At the ML-r2SCAN+D3 level, amorphous Si10Te70Se20 (remark: a learned potential made the glass) shows a formation energy of 0.02 eV per atom.